Surrogate-model predictions for possibly hypothetical materials (not calculations)

Ag15Cu2Rh15O32 in R-3m, no. 166 by ML-hybrid DFT (HSE06) -> predicted band gap 1.61 eV
ZnGa2Hg2Te2Ir4Se8 in F-43m, no. 216 by ML-hybrid DFT (HSE06) -> predicted band gap 0.90 eV
Ti3Ta2Nb7 in Immm by ML-hybrid DFT (HSE06) -> predicted band gap 0.00 eV
BeIn2GeN4 in I-4, no. 82 by ML-hybrid DFT (HSE06) -> predicted band gap 2.19 eV
Cd4SnTe2S4 in Iba2, no. 45 by an ML model of an optimally tuned hybrid with spin-orbit coupling -> predicted band gap 1.68 eV
GaSb3O6 in P21/c by ML-hybrid DFT (HSE06) -> predicted band gap 3.29 eV
WTeO6 in Fm-3m, no. 225 by ML-DD-r2SCANH with spin-orbit coupling -> predicted band gap 3.83 eV
Sr5Al2F16 in Ccce, no. 68 by ML-hybrid DFT (HSE06) -> predicted band gap 9.30 eV
Ba3Yb2O5Cl2 in C2/m, no. 12 by ML-hybrid DFT (HSE06) -> predicted band gap 4.40 eV
Ac2Ti2O7 in C2/c, no. 15 by ML-hybrid DFT (HSE06) -> predicted band gap 5.56 eV
KTi2Br6 in C2/m, no. 12 by ML-hybrid DFT (HSE06) -> predicted band gap 1.07 eV
RbGd3F10 in P63mc by ML-hybrid DFT (HSE06) -> predicted band gap 9.14 eV